Learned estimates of DFT results.

[ML-r2SCAN with HSE06 band edges] tetragonal SrLa₂V₂O₇ in #136, Mgᵢ center, in the growth regime where the defect forms most readily (remark: further charges may be stable): formation energy with Fermi level in mid gap = 2.7 eV